Machine-learning estimates, not calculations

4H-SiC, nearest-neighbor V(Si)–P(Si) pair | ML-HSE06 hybrid DFT (remark: shallow levels aren't counted) | ε(-2/-3) − E_v 2.79 eV